Surrogate-model predictions for known or invented materials

ML-HSE06 run on Eu₂CsCl₇ [P2₁/c] finished: largest atomic magnetic moment = 6.4 Bohr magnetons
ML-r2SCAN run on BaAuZn2Sn [I4mm] finished: transverse speed of sound = 1.73 km s⁻¹
ML-r²SCAN+rVV10 run on Bi₇Y₂La₃As [P6₃/mmc] finished: bulk modulus (K) = 56 GPa
ML-r2SCAN run on W₂Sc₂Ge [Fdd2] finished: transverse speed of sound = 2.69 km s⁻¹
ML-r²SCAN+U run on SbOF₃ [P2₁/c], absolute temperature 300 K finished: thermal diffusivity α (lattice only) = 0.69 mm²/s
ML-r²SCAN+rVV10 run on Pd₄Bi₆Ga₁₈V₃Ti₃ [P4/mmm] finished: density of states at the Fermi level = 0.347 per eV per atom
ML-r2SCAN run on Hf₂LaTe₂ [P3̄m1] finished: maximum plasma frequency = 3.31 eV
ML-r2SCAN run on Ir₂₁Zr₂B₆ [Fm3̄m] finished: L* value = 79.6
ML-r²SCAN shifted to the HSE06 gap run on Ra2HfO4 [Pbam] finished: birefringence at 589 nm = 0.049
ML-r2SCAN run on Bi₂NiHf₄ [I4/mcm] finished: reflectance (λ = 633 nm) = 48.7 %
ML-r2SCAN run on Mg3Ir2PdSn3 [P-62m] finished: resistivity–mean free path product along the best axis = 16.0 ×10⁻¹⁶ Ω m²
ML-r²SCAN+rVV10 run on Sn(110) on top of GaAs(110) finished: dipole potential step across the interface = -0.19 eV
ML-r2SCAN run on Hf₃YLa₄Sr₁₂ [I4/m] finished: interband contribution to ε_2 at 5 eV = 2.47
ML-r2SCAN run on Ni₂UHfSbP [Imm2] finished: Poisson's ratio ν = 0.280
ML-HSE06 run on WMn₃S₆ [R3̄] finished: refraction index = 3.45
ML-r2SCAN run on La2SnAl2 [C2/m] finished: ⟨ε_2^inter⟩ (800–2500 nm) = 26.5
ML-r²SCAN+rVV10 run on Rb₂Se₂ [Immm] finished: κ_min = 0.241 W m-1 K-1
ML-r²SCAN+rVV10 with HSE06 band edges run on Be(0001)/FeP₂(010) Schottky contact (remark: this method failed a lab check) finished: Schottky barrier height for holes = 1.43 eV
ML-r2SCAN run on Zr3VB4 [Cmmm] finished: cohesive energy per atom = 6.59 eV atom⁻¹
ML-r²SCAN+rVV10 run on Ar(111) on top of SrIn₂P₂(0001) finished: dipole potential step across the interface = -0.35 eV
ML-r²SCAN+rVV10 run on BiCu2GaSe4 [I-42m] finished: m* of holes parallel to the (001) plane = 0.75 m_e
ML-r²SCAN+U and HSE06 run on Ag2NiAlF7 [Imma] finished: Δn = 0.012
ML-r²SCAN+rVV10 run on amorphous Ge42Si10Te39S9 (remark: a learned potential made the glass) finished: mean bond length ⟨d⟩ = 2.573 angstrom
ML-r2SCAN run on IrCuTi3 [C2/m] finished: luminous transmittance of a 10 nm thick film = 21.2 %